Rough figures, taken from calculations and perturbed at random.

Evaluating the Eb (solute–vacancy, positive = attractive) for V(Nb)-mediated Ga(Nb) diffusion in Nb with approximate r²SCAN gives 0.40 eV.
We consider V(Au)-mediated Mo(Au) diffusion in Au, for which the approximate r²SCAN Eb (solute–vacancy, positive = attractive) is about 0.02 eV.
Evaluating the Eb (solute–vacancy, positive = attractive) for Si migration by the vacancy mechanism in Pt (Fm-3m, fcc, on Pt's site, paired with a vacancy of Pt) (remark: The final single points moved r2SCAN's barrier by -0.10 eV, so it depends on the k-points, or on which electronic state a run finds) with approximate r²SCAN gives 0.24 eV.
Q: What is the approximate r²SCAN Eb (solute–vacancy, positive = attractive) for V(Ta)-mediated Ni(Ta) diffusion in bcc Ta? A: 0.4 eV.
This section concerns V(Al)-mediated Sn(Al) diffusion in Al, whose Eb (solute–vacancy, positive = attractive) in approximate r²SCAN is 0.3 eV.
Based on approximate r²SCAN, the Eb (solute–vacancy, positive = attractive) for V(Pt)-mediated Pd(Pt) diffusion in Pt is estimated at -0.03 eV.
For a system consisting of Si migration by the vacancy mechanism in Ta (Im-3m, bcc, on Ta's site, paired with a vacancy of Ta), the approximate r²SCAN Eb (solute–vacancy, positive = attractive) is 0.5 eV.
Next is V(Ir)-mediated Cu(Ir) diffusion in Ir, where approximate r²SCAN puts the Eb (solute–vacancy, positive = attractive) at -0.1 eV.
For a system consisting of vacancy-mediated vanadium diffusion on the silver sublattice in Ag, the approximate r²SCAN Eb (solute–vacancy, positive = attractive) is about -0.01 eV.
If approximate r²SCAN is used for V(Cu)-mediated Ti(Cu) diffusion in Cu, the resulting Eb (solute–vacancy, positive = attractive) is about 0.0 eV.
Next is Sn migration by the vacancy mechanism in Pt (Fm-3m, fcc, on Pt's site, paired with a vacancy of Pt), where approximate r²SCAN puts the Eb (solute–vacancy, positive = attractive) at 0.18 eV.
